Surrogate-model predictions

Compound & Case & Method & Result \\
\hline
beta-Ga$_{2}$O$_{3}$ & (Co$_\text{i}$–Si$_\text{O}$) defect complex & ML-HSE06 & binding energy (positive if they attract) (Si_O(0) + Co_i(+1) → Si_O–Co_i(+1)) 0.73 eV \\
ceria (ceric oxide) & complex formed by a Cu dopant on a Ce site and a Sc dopant on a Ce site & ML-predicted HSE06 & binding energy (positive if they attract) (Cu_Ce(-2) + Sc_Ce(-1) → Cu_Ce–Sc_Ce(-3)) 0.23 eV \\